{"formula": "Cu1 H4 Li1 Na1", "sg": "P2_1/m", "xc": "ML-DFT (r2SCAN)", "hole effective mass m_h* [m_e]": 1.33}
{"formula": "C4 Hf8 N3", "sg": "C2/m", "xc": "ML-hybrid DFT (HSE06)", "predicted bandgap [eV]": 0.00}